Surrogate-model predictions

| Crystal | Functional | Remark | Work of separation [J/m²] |
|---|---|---|---|
| P-6m2 ZrTe(10-10) on P4/nmm LaOF(001) | estimated r²SCAN+rVV10 | this method failed a lab check: work of separation | 0.53 |
| Pt (100) [Fm-3m]/Hf (10-11) [P6_3/mmc] interface | estimated r²SCAN+rVV10 | - | 6.75 |
| ZrB2 (0001) [P6/mmm]/CoSn2 (100) [I4/mcm] interface | estimated r²SCAN+rVV10 | - | 2.94 |
| CaGeN2 (110) [I-42d]/MoO3 (100) [Pnma] interface | estimated r²SCAN+rVV10 | - | 0.76 |
| film of La (111) on Al-terminated 211 MAX-structured Nb2AlC (0001) | estimated r²SCAN+rVV10 | this method has passed no lab check, and failed one on pairs that react | 2.47 |
| Zr2Si (001) [I4/mcm]/Ti3AlC (100) [Pm-3m] interface | estimated r²SCAN+rVV10 | - | 4.13 |
| Ru2B3 (10-11) [P6_3/mmc]/Bi2O2Se (112) [I4/mmm] interface | estimated r²SCAN+rVV10 | this method failed a lab check: work of separation | 1.47 |
| Sc3InN (100) [Pm-3m]/V3B4 (001) [Immm] interface | estimated r²SCAN+rVV10 | - | 2.78 |
| Nb3Al2C (100) [P4_132]/Os (0001) [P6_3/mmc] interface | estimated r²SCAN+rVV10 | - | 4.64 |
| CuSe2 (001) [Pnnm]/Ru5Si3 (100) [Pbam] interface | estimated r²SCAN+rVV10 | - | 2.79 |
| Co (111) [Fm-3m]/TbAs (100) [Fm-3m] interface | estimated r²SCAN+rVV10 | - | 2.4 |
| HfSiS (001) [P4/nmm]/Pd16S7 (110) [I-43m] interface | estimated r²SCAN+rVV10 | - | 1.43 |
| NiSi2 (111) [Fm-3m]/Ca3AsN (110) [Pnma] interface | estimated r²SCAN+rVV10 | this method failed a lab check: work of separation | 1.3 |
| Ta (110) [Im-3m]/ZrSe2 (0001) [P-3m1] interface | estimated r²SCAN+rVV10 | this method failed a lab check: work of separation | 1.9 |
| TiSe (10-10) [P6_3/mmc]/K2Te (111) [Fm-3m] interface | estimated r²SCAN+rVV10 | this method failed a lab check: work of separation | 0.19 |
| film of Ir (111) on B-terminated aluminium diboride-structured NbB2 (0001) | estimated r²SCAN+rVV10 | this method has passed no lab check, and failed one on pairs that react | 4.48 |
| TaP (103) [I4_1md]/Sr3BiN (110) [Pm-3m] interface | estimated r²SCAN+rVV10 | this method failed a lab check: work of separation | 1.15 |
| ScS (100) [Fm-3m]/Cr3C2 (001) [Pnma] interface | estimated r²SCAN+rVV10 | - | 2.17 |
| RuB2 (110) [Pmmn]/CuInS2 (110) [I-42d] interface | estimated r²SCAN+rVV10 | this method failed a lab check: work of separation | 1.74 |
| Pm-3m HfIr3(111) on Ccce AuSn4(010) | estimated r²SCAN+rVV10 | - | 2.63 |
| W (110) [Im-3m]/Rh2P (111) [Fm-3m] interface | estimated r²SCAN+rVV10 | - | 3.83 |
| PbF2 (111) [Fm-3m]/AlSb (111)A [F-43m] interface | estimated r²SCAN+rVV10 | - | 1.24 |
| Fm-3m VH2(110) on P63mc BeO(11-20) | estimated r²SCAN+rVV10 | this method failed a lab check: work of separation | 0.6 |
| Pt2Ge3 (201) [Pnma]/TiS3 (101) [P2_1/m] interface | estimated r²SCAN+rVV10 | this method failed a lab check: work of separation | 0.83 |
| film of Ce (111) on Nb-terminated 211 MAX-structured Nb2AlC (0001) | estimated r²SCAN+rVV10 | this method has passed no lab check, and failed one on pairs that react | 3.44 |
| Cu (100) [Fm-3m]/Cu2CdSnTe4 (001) [I-42m] interface | estimated r²SCAN+rVV10 | this method failed a lab check: work of separation | 1.47 |
| Pnma PtSi(011) on Pbam Ti9Se2(010) | estimated r²SCAN+rVV10 | - | 2.27 |
| Fddd TiGe2(111) on I41/amd YSi2(101) | estimated r²SCAN+rVV10 | - | 2.09 |
| P4/nmm CuMnAs(100) on Fm-3m PbTe(110) | estimated r²SCAN+rVV10 | this method failed a lab check: work of separation | 1.02 |
| Ba2PCl (10-14) [R-3m]/GaP (110) [F-43m] interface | estimated r²SCAN+rVV10 | - | 0.78 |
| Cs2P3 (111) [Fmmm]/Mg2Ge (110) [Fm-3m] interface | estimated r²SCAN+rVV10 | - | 0.47 |
| Ti (10-10) [P6_3/mmc]/KTaO3 (100) [Pm-3m] interface | estimated r²SCAN+rVV10 | this method failed a lab check: work of separation | 1.04 |